## TaPd₂/c-BN(110) Schottky junction
ML-r2SCAN with HSE06 band edges results
remark: this method failed a lab check
n-type Schottky barrier height: 3.00 eV

## LaPd3 on GaP(110)
ML-r2SCAN with HSE06 band edges results
remark: this method failed a lab check
n-type Schottky barrier height: 1.32 eV

## ScNi₂/Ge(001) Schottky junction
ML-r2SCAN with HSE06 band edges results
remark: this method failed a lab check
n-type Schottky barrier height: 0.30 eV

## V₂AlC/CdSe(000-1) Schottky junction
ML-r2SCAN with HSE06 band edges results
remark: this method failed a lab check
n-type Schottky barrier height: -0.01 eV

## HfW2 on CdTe(110)
ML-r2SCAN with HSE06 band edges results
remark: this method failed a lab check
n-type Schottky barrier height: -0.06 eV

## Ti2Ga on N-terminated diamond(001)
ML-r2SCAN with HSE06 band edges results
remark: this method failed a lab check
n-type Schottky barrier height: 3.44 eV

## Mo3S4 on Ge(001)
ML-r2SCAN with HSE06 band edges results
remark: this method failed a lab check
n-type Schottky barrier height: 0.52 eV

## WRh₃/AlN(10-10) Schottky junction
ML-r2SCAN with HSE06 band edges results
remark: this method failed a lab check
n-type Schottky barrier height: 3.04 eV

## NbZn₃/diamond(001) Schottky junction
ML-r2SCAN with HSE06 band edges results
remark: this method failed a lab check
n-type Schottky barrier height: 4.18 eV

## Gd₃Si₅/O-terminated diamond(110) Schottky junction
ML-r2SCAN with HSE06 band edges results
remark: this method failed a lab check; 4f levels left out
n-type Schottky barrier height: 2.49 eV

## TaSi₂/SiGe(110) Schottky junction
ML-r2SCAN with HSE06 band edges results
remark: this method failed a lab check
n-type Schottky barrier height: 0.68 eV

## WB₂/6H-SiC(000-1) Schottky junction
ML-r2SCAN with HSE06 band edges results
remark: this method failed a lab check
n-type Schottky barrier height: 0.38 eV

## LuB2 on Ge(110)
ML-r2SCAN with HSE06 band edges results
remark: this method failed a lab check
n-type Schottky barrier height: 0.50 eV

## CaGe/SiGe(110) Schottky junction
ML-r2SCAN with HSE06 band edges results
remark: this method failed a lab check
n-type Schottky barrier height: 0.75 eV

## Ti₃Ga/AlN(000-1) Schottky junction
ML-r2SCAN with HSE06 band edges results
remark: this method failed a lab check
n-type Schottky barrier height: 0.55 eV

## VN/AlSb(001) Schottky junction
ML-r2SCAN with HSE06 band edges results
remark: this method failed a lab check
n-type Schottky barrier height: 1.20 eV